tetragonal Mn<sub>5</sub>RhIr<sub>4</sub> (P4/mmm, No. 123) / ML-r²SCAN / spin polarisation of current 28 %
Co2Rh4ZnAl (P4/mmm) / ML-r²SCAN / spin polarisation of current 74 %
trigonal Hf<sub>3</sub>Co<sub>12</sub>P<sub>9</sub>Au<sub>2</sub> (P-3m1, No. 164) / ML-r²SCAN / spin polarisation of current 26 %
monoclinic Pt<sub>2</sub>Au<sub>6</sub>Fe (C2/m, No. 12) / ML-r²SCAN / spin polarisation of current 38 %
tetragonal VCrMg<sub>6</sub>O<sub>8</sub> (P4/mmm, No. 123) / ML-r2SCAN+U / spin polarisation of current 94 %
tetragonal Co<sub>9</sub>MnTi<sub>2</sub> (I4mm, No. 107) / ML-r²SCAN / spin polarisation of current 18 %
tetragonal NiV<sub>8</sub> (I4/mmm, No. 139) / ML-r²SCAN / spin polarisation of current 0 %
monoclinic NiZr<sub>2</sub>Ge<sub>2</sub> (C2/m, No. 12) / ML-r²SCAN / spin polarisation of current 14 %